Estimated by a model fitted to DFT

{"compound": "Si", "system": "complex of Ni in an interstitial position and a substitutional vanadium dopant", "method": "ML-predicted HSE06", "remark": "shallow levels aren't counted", "transition level ε(+/0) measured from the VBM [eV]": 0.53}
{"compound": "cubic BN", "system": "Si_B-Cu_i pair", "method": "estimated HSE06", "remark": "shallow levels aren't counted", "(+2/0) level measured from the valence band maximum [eV]": 3.64}
{"compound": "wurtzite GaN", "system": "first-neighbour pair formed by the P_N substitutional defect and substitutional Na on the Ga site", "method": "ML-estimated HSE06", "remark": "shallow levels aren't counted", "transition level above valence band (-1/-2) [eV]": 1.87}
{"compound": "4H-SiC", "space_group": "P63mc", "system": "Si in place of one C atom paired with an extra, interstitial K atom", "method": "ML-HSE06", "remark": "shallow levels aren't counted", "+2/+1 thermodynamic level (from VBM) [eV]": 0.01}
{"compound": "sinoite (Si2N2O)", "system": "Ge_Si substitutional defect as a nearest neighbour of the Si-on-N substitution", "method": "ML-HSE06", "remark": "shallow levels aren't counted", "energy of the 0/-1 transition above the valence band top [eV]": 2.76}
{"compound": "beta-Si3N4", "system": "1NN complex of Ta occupying one Si site with a vacancy left by a missing Si atom", "method": "estimated HSE06", "remark": "shallow levels aren't counted", "transition level above valence band (+1/0) [eV]": 0.26}
{"compound": "HfZrO4", "space_group": "Pc", "system": "nearest-neighbor pair of Ti at a Zr site and La on the Hf site, an ordered alloy", "method": "estimated HSE06", "remark": "shallow levels aren't counted", "position of the 0/-1 level above the VBM [eV]": 0.84}
{"compound": "α-quartz SiO2", "space_group": "P3221", "system": "interstitial C atom and one Li atom in place of a host Si atom side by side", "method": "ML-predicted HSE06", "remark": "shallow levels aren't counted", "transition level above valence band (-2/-3) [eV]": 6.55}
{"compound": "monoclinic ZrO2", "system": "Mo at a Zr site beside F substituting for O", "method": "ML-estimated HSE06", "remark": "shallow levels aren't counted", "(+1/0) level measured from the valence band maximum [eV]": 4.2}
{"compound": "zinc-blende ZnSe", "system": "Cl_i interstitial paired with an O atom at an interstitial site", "method": "ML-HSE06", "remark": "shallow levels aren't counted", "ε(+1/0) − E_V [eV]": 0.72}
{"compound": "monoclinic HfO2", "system": "N_i interstitial beside a vacancy on the Hf site", "method": "surrogate HSE06", "remark": "shallow levels aren't counted", "transition level above valence band (-3/-5) [eV]": 4.25}
{"compound": "bixbyite In2O3", "system": "Fe substituting for In next to interstitial N", "method": "ML-predicted HSE06", "remark": "shallow levels aren't counted", "0/-1 ionization level above the VBM [eV]": 2.55}
{"compound": "α-Al2O3", "space_group": "R-3c", "system": "nearest-neighbour pair of one Fe atom in place of a host Al atom and a single Li atom replacing Al", "method": "ML-HSE06", "remark": "shallow levels aren't counted", "transition level for +1/0 relative to the VBM [eV]": 0.67}
{"compound": "wurtzite AlN", "system": "nearest-neighbor pair of a Na atom occupying an Al site and Cd in place of one Al atom", "method": "ML-predicted HSE06", "remark": "shallow levels aren't counted", "thermodynamic charge transition level (-1/-2) from the valence band [eV]": 1.7}
{"compound": "monoclinic Ga2O3", "system": "nearest-neighbor pair of interstitial oxygen and carbon at an oxygen site", "method": "surrogate HSE06", "remark": "shallow levels aren't counted", "ε(+4/+2) referenced to the valence band edge [eV]": 1.8}
{"compound": "diamond-cubic Ge", "space_group": "Fd-3m", "system": "Bi_Ge-Fe_i complex", "method": "estimated HSE06", "remark": "shallow levels aren't counted", "+2/+1 level relative to the VBM [eV]": 0.18}
{"compound": "cubic InP", "space_group": "F-43m", "system": "Sr at an In site paired with a F_i interstitial", "method": "ML-predicted HSE06", "remark": "shallow levels aren't counted", "0/-2 charge-state transition energy above the VBM [eV]": 0.64}
{"compound": "zinc-blende GaAs", "space_group": "F-43m", "system": "Zr atom occupying a Ga site next to a Cu interstitial", "method": "surrogate HSE06", "remark": "shallow levels aren't counted", "transition level above valence band (+2/0) [eV]": 0.94}
{"compound": "Cu2O", "space_group": "Pn-3m", "system": "K substituting for Cu adjacent to the Te_O substitutional defect", "method": "ML-HSE06", "remark": "shallow levels aren't counted", "+2/+1 thermodynamic level (from VBM) [eV]": 0.37}
{"compound": "crystalline InGaZnO4, with Ga and Zn ordered in rows", "system": "Ca occupying one Ga site directly beside Te at a site normally held by O", "method": "ML-estimated HSE06", "remark": "shallow levels aren't counted", "transition level for +3/+1 relative to the VBM [eV]": 0.92}
{"compound": "zinc-blende CdTe", "space_group": "F-43m", "system": "Br_Te-Cl_i complex", "method": "ML-predicted HSE06", "remark": "shallow levels aren't counted", "+2/0 ionization level above the VBM [eV]": 0.23}
{"compound": "zircon-type ZrSiO4", "system": "B at a site normally held by Zr directly beside a single Na atom replacing Si", "method": "ML-HSE06", "remark": "shallow levels aren't counted", "thermodynamic -1/-2 level above the valence band [eV]": 1.98}
{"compound": "wurtzite ZnO", "system": "Nb on Zn's site next to interstitial Zn", "method": "surrogate HSE06", "remark": "shallow levels aren't counted", "+2/+1 level, VBM-referenced [eV]": 2.27}
{"compound": "wurtzite BeO", "space_group": "P63mc", "system": "sulfur in place of one oxygen atom beside a Nb_Be substitution", "method": "ML-estimated HSE06", "remark": "shallow levels aren't counted", "E(-1/-2) − E_VBM [eV]": 8.76}
{"compound": "quartz-type GeO2", "system": "complex of the Ta-on-Ge substitution and Li occupying one Ge site at nearest-neighbour separation", "method": "ML-predicted HSE06", "remark": "shallow levels aren't counted", "+1/0 thermodynamic level (from VBM) [eV]": 1.07}
{"compound": "bixbyite Sc2O3", "system": "fluorine in place of one oxygen atom paired with a tantalum atom occupying a scandium site", "method": "ML-HSE06", "remark": "shallow levels aren't counted", "ε(-1/-2) − E_V [eV]": 5.56}
{"compound": "diamond", "system": "Si in place of one C atom beside a B_C substitution", "method": "ML-estimated HSE06", "remark": "shallow levels aren't counted", "transition level for 0/-1 relative to the VBM [eV]": 1.66}
{"compound": "zinc-blende AlAs", "system": "nearest-neighbour configuration of an interstitial Fe atom and an extra Li atom between lattice sites", "method": "estimated HSE06", "remark": "shallow levels aren't counted", "thermodynamic charge transition level (+2/+1) from the valence band [eV]": 0.64}
{"compound": "rutile SnO2", "system": "As on Sn's site next to C on O's site", "method": "ML-estimated HSE06", "remark": "shallow levels aren't counted", "+1/0 ionization level above the VBM [eV]": 2.77}